Read every value below as a machine-learned estimate of what the stated method would give, not as a calculation or measurement. Some random noise has been added.

Next is the Bi(0001)/La2O3(0001) interface after the addition of sulfur at a coverage of 3/4 ML (remark: this method failed a lab check: a work of adhesion's change between two substrates), where estimated r2SCAN+rVV10 puts the relaxed separation work at about 0.4 J m⁻².
Within estimated r2SCAN+rVV10, the relaxed separation work for Ru(0001) on SnO2(110) with chlorine at a coverage of 0.90 ML trapped beneath the film (remark: this method failed a lab check: a work of adhesion's change between two substrates) comes to 0.82 J m⁻².
The estimated hybrid DFT (HSE06) result for the E_b for neutral defects (positive means attraction) of a vacancy of O next to Au on La's site in rhombohedral LaAlO3 (R-3c) is 5.8 eV.
According to estimated hybrid DFT (HSE06), the binding energy (positive if they attract) (between neutral defects) for the B<sub>Ce</sub>–H<sub>O</sub> pair in fluorite CeO<sub>2</sub> equals 0.4 eV.
Density functional theory with estimated DFT (r2SCAN) puts the segregation energy (dopant energy at the best interface site minus that inside the semiconductor) for the Ti3Cu4/Si(110) heterointerface hosting tin on the Si sublattice (remark: an idealized interface) at about -0.63 eV.
This section concerns selenium on the Si sublattice at the junction of Y3Au2 (relaxed from COD 2018283) and Si(001) (remark: an idealized interface), whose dopant segregation energy (positive if the dopant prefers the semiconductor interior to every interface site) in estimated DFT (r2SCAN) is about -3.5 eV.
If you need the binding energy of the complex (positive if bound) for neutral pair from neutral constituents for the complex formed by a substitutional hydrogen impurity and an interstitial lithium atom (H_Ge–Li_i) in diamond-cubic germanium, estimated hybrid DFT (HSE06) gives 0.98 eV.
With the estimated hybrid DFT (HSE06) functional, the binding energy of the complex for neutral pair from neutral constituents (positive if bound) for the tungsten interstitial next to silicon-site strontium in zinc-blende Si$_{0.5}$Ge$_{0.5}$ (an ordered alloy) works out to about 2.2 eV.
